{"formula": "TiVRe2 intermetallic", "sg": "Fm-3m", "case": "(1 1 0) surface plane", "xc": "ML-DFT (r2SCAN)", "E_surf [J m⁻²]": 3.27}
{"formula": "MgO2", "sg": "P-3m1", "case": "O migration by the vacancy mechanism, charge: -2, path: the easiest", "xc": "ML-r2SCAN+U+rVV10 on a learned potential's paths", "E_mig [eV]": 1.27}
{"formula": "Sc3Rh2Co intermetallic", "sg": "P4/mmm", "xc": "ML-DFT (r2SCAN)", "rigidity modulus [GPa]": 66}
{"formula": "non-crystalline Nb0.87Bi0.13O2.37", "xc": "ML-r2SCAN+rVV10", "remark": "a learned potential made the glass", "E [GPa]": 63}
{"formula": "CdInAsS", "sg": "R3m", "case": "(11-20) surface plane", "xc": "ML-DFT (r2SCAN)", "ionization potential [eV]": 5.47}
{"formula": "GaTiSbO6", "sg": "P42nm", "case": "at 300 K", "xc": "ML-DFT (r2SCAN)", "isotopically pure lattice thermal conductivity [W/mK]": 13.3}
{"formula": "amorphous Sr81Si19 oxynitride with 18% N", "xc": "ML-DFT (r2SCAN)", "remark": "a learned potential made the glass", "predicted bandgap with tail states [eV]": 2.08}
{"formula": "Pt(001) deposited on BaO(110)", "xc": "ML-r2SCAN+rVV10", "remark": "this method failed a lab check", "interfacial cleavage energy [J m⁻²]": 1.76}